According to ML-DFT (r2SCAN), ZnAg$_{2}$Pd$_{2}$ (space group P$\bar{3}$m1) has an interband ε2 (2 eV) of 12.0.
At the ML-DFT (r2SCAN) level, Li14Y5Zn7Co3W7 (space group P4/mmm) shows an interband ε2 (2 eV) of 19.4.
According to ML-DFT (r2SCAN), YPd2Mg4 (space group P42/mnm) has an interband ε2 (2 eV) of 11.9.
At the ML-DFT (r2SCAN) level, Ca2In17 (space group R-3m) shows an interband ε2 (2 eV) of 22.1.
At the ML-DFT (r2SCAN) level, Zr$_{3}$Ga$_{4}$Ge$_{2}$ (space group Pnnm) shows an interband ε2 (2 eV) of 26.2.
According to ML-DFT (r2SCAN), Mg2MnAl9Cu3Au3 (space group C2/c) has an interband ε2 (2 eV) of 22.2.
According to ML-DFT (r2SCAN), La$_{6}$Rh$_{5}$Sn (space group Immm) has an interband ε2 (2 eV) of 17.5.
According to ML-DFT (r2SCAN), Ca$_{11}$Sb$_{5}$ (space group I422) has an interband ε2 (2 eV) of 5.59.
According to ML-DFT (r2SCAN), TaRh$_{4}$Si$_{2}$ (space group Cmmm) has an interband ε2 (2 eV) of 25.2.
At the ML-DFT (r2SCAN) level, Ba$_{2}$Zn$_{2}$GeSi (space group P$\bar{6}$m2) shows an interband ε2 (2 eV) of 11.5.
At the ML-DFT (r2SCAN) level, Y$_{4}$Ni$_{4}$Ga (space group C2/m) shows an interband ε2 (2 eV) of 18.0.
According to ML-DFT (r2SCAN), Y12Co7Sn3Pd14 (space group Imma) has an interband ε2 (2 eV) of 17.6.
According to ML-DFT (r2SCAN), Sr4LaZr3O12 (space group Im-3m) has an interband ε2 (2 eV) of 0.173.
According to ML-DFT (r2SCAN), Mg8RuAg2 (space group C2/m) has an interband ε2 (2 eV) of 21.2.
At the ML-DFT (r2SCAN) level, CuAuGe (space group P4/nmm) shows an interband ε2 (2 eV) of 19.4.
According to ML-DFT (r2SCAN), Cu$_{2}$AgRh$_{2}$ (space group P4/mbm) has an interband ε2 (2 eV) of 23.9.
At the ML-DFT (r2SCAN) level, ScSi2Fe8 (space group C2/m) shows an interband ε2 (2 eV) of 21.6.
According to ML-DFT (r2SCAN), Y4Mn2Al2Ga9Pd8Pt6 (space group P-4m2) has an interband ε2 (2 eV) of 15.3.
According to ML-DFT (r2SCAN), Al$_{14}$Co$_{2}$PtRh$_{16}$Au$_{7}$ (space group P4/mbm) has an interband ε2 (2 eV) of 17.4.
According to ML-DFT (r2SCAN), Y2HfN3 (space group I4/mmm) has an interband ε2 (2 eV) of 0.425.
At the ML-DFT (r2SCAN) level, La8O3N5 (space group R-3m) shows an interband ε2 (2 eV) of 0.421.
At the ML-DFT (r2SCAN) level, Ir$_{2}$HfAl (space group C2/c) shows an interband ε2 (2 eV) of 18.4.
According to ML-DFT (r2SCAN), La$_{2}$Pt$_{4}$SnSb$_{3}$ (space group P$\bar{4}$m2) has an interband ε2 (2 eV) of 17.9.
At the ML-DFT (r2SCAN) level, BaCuAgSn2 (space group Cccm) shows an interband ε2 (2 eV) of 12.4.
According to ML-DFT (r2SCAN), Sc$_{3}$Mn$_{4}$Zn$_{3}$Ga$_{2}$ (space group P$\bar{3}$m1) has an interband ε2 (2 eV) of 17.7.
At the ML-DFT (r2SCAN) level, Nb$_{13}$In$_{3}$ (space group R$\bar{3}$) shows an interband ε2 (2 eV) of 25.7.
At the ML-DFT (r2SCAN) level, Sr$_{6}$CoSi$_{2}$B$_{3}$P$_{6}$Ru$_{7}$ (space group P$\bar{3}$) shows an interband ε2 (2 eV) of 12.1.
According to ML-DFT (r2SCAN), CeAuGe (space group P6$_{3}$mc) has an interband ε2 (2 eV) of 25.3.
At the ML-DFT (r2SCAN) level, Li$_{10}$GaCoNi$_{4}$N$_{5}$ (space group P4/mmm) shows an interband ε2 (2 eV) of 7.7.
According to ML-DFT (r2SCAN), MgIrPd$_{2}$B (space group P4/mmm) has an interband ε2 (2 eV) of 27.0.
According to ML-r²SCAN+rVV10, YRuGaSb$_{3}$ (space group I4/mmm) has an interband ε2 (2 eV) of 20.8.
At the ML-DFT (r2SCAN) level, BaSrMgAu2 (space group I-4m2) shows an interband ε2 (2 eV) of 10.2.